Machine-learning estimates, not calculations

| crystal | system | functional | remark | result |
|---|---|---|---|---|
| 4H-SiC | one H atom in an interstitial position as a nearest neighbour of one Lu atom in place of a host C atom | surrogate HSE06 | shallow levels aren't counted | transition level above valence band (0/-1) 2.43 eV |
| HfO2 | Ru on interstitial sites [0], polar orthorhombic | ML-estimated r2SCAN | - | long-range migration barrier 1.96 eV |
| α-Al2O3 | complex of silicon on the aluminum site and tin at an aluminum site | surrogate HSE06 | - | fixed-charge binding energy (q = -2) 1 eV |